Estimates for ideal, clean interfaces

{"formula": "bismuth oxyiodide (001) grown on titanium dioxide (100) (P42/mnm)", "xc": "ML-estimated r²SCAN+rVV10", "work of separation [J/m²]": 0.2}